Hf2O5Sr (Fddd, no. 70); ML-r2SCAN; electron band mass: 0.69 m0
Cl8CsPb2Ti (P-1, no. 2); ML-r2SCAN+U+rVV10; electron band mass: 8.2 m0
BaGd2S8Si2 (Cc, no. 9); ML-r2SCAN; electron band mass: 17.0 m0
Cl2H6N2S2Si10 (P-1, no. 2); ML-r2SCAN+rVV10; electron band mass: 0.92 m0
Ba3CaS6Sr2 (C2/m, no. 12); ML-r2SCAN+rVV10; electron band mass: 0.44 m0
BaCdMgS4 (Immm, no. 71); ML-r2SCAN; electron band mass: 0.52 m0
Ba4ClGe3LiS10 (P6_3, no. 173); ML-r2SCAN+rVV10; electron band mass: 0.83 m0
C15H12BrTaO2S (P-1, no. 2); ML-r2SCAN+rVV10; electron band mass: 8.1 m0
Ag4MgMo4O24Ta4 (P1, no. 1); ML-r2SCAN+U; electron band mass: 2.10 m0
CsBr5Sb2O6F4 (P21/c); ML-r2SCAN; electron band mass: 2.47 m0
Cl6Mg2Zn (I4/m, no. 87); ML-r2SCAN+rVV10; electron band mass: 0.49 m0
CaCoF4 (C2/c, no. 15); ML-r2SCAN+U; electron band mass: 25.6 m0
As4ClCuSe3 (Pbcm, no. 57); ML-r2SCAN+rVV10; electron band mass: 0.67 m0
TlFeSn2Cl8 (P-1); ML-r2SCAN+rVV10; electron band mass: 15.8 m0
K3NaSn2S6 (C2/m); ML-r2SCAN+rVV10; electron band mass: 0.67 m0
As2Mg4Te3Zn2 (P3_121, no. 152); ML-r2SCAN+rVV10; electron band mass: 0.215 m0
C10H24Ga2I6P2 (P-1); ML-r2SCAN+rVV10; electron band mass: 1.54 m0
Gd2Mo2O9 (P2_1/c, no. 14); ML-r2SCAN; electron band mass: 7.8 m0
LiNaSe (P4/nmm, no. 129); ML-r2SCAN; electron band mass: 0.258 m0
Br6Hg7P4 (P2_1/c, no. 14); ML-r2SCAN+rVV10; electron band mass: 0.47 m0
Br4Cl4Ga2Mg (C2/m, no. 12); ML-r2SCAN+U+rVV10; electron band mass: 0.48 m0
Bi3CoMnO14Sb3 (P1, no. 1); ML-r2SCAN; electron band mass: 4.3 m0
Br5K3Tl2 (C2/m, no. 12); ML-r2SCAN+rVV10; electron band mass: 0.64 m0
C11H14N2O6S (Pnma); ML-r2SCAN; electron band mass: 7.3 m0